Surrogate-model predictions

## monoclinic Pt3Si (110)/cubic InSb (100) interface
ML-predicted r2SCAN+rVV10 results
remark: this method failed a lab check: work of separation
W_sep: 1.81 J m⁻²